O₅Sn₂W (P2₁/c) by ML-r²SCAN => r²SCAN bandgap excluding SOC 2.3 eV
BaCl₆K₂Mg (R3̄) by ML-r²SCAN => r²SCAN bandgap excluding SOC 5.8 eV